Properties predicted by machine learning for materials that may not exist (not simulated directly)

ML-r²SCAN+rVV10 with HSE06 band edges run on P6/mmm YGa2(10-11) on R3m Ga3PO7(11-20) (remark: this method failed a lab check) finished: n-type Schottky barrier height = 1.26 eV
ML-r2SCAN run on interface between NiSc and a-HfO₂, interfacial oxygen 2 nm⁻² (remark: a learned potential made the glass) finished: work of separation W_sep without relaxation = 3.80 J m-2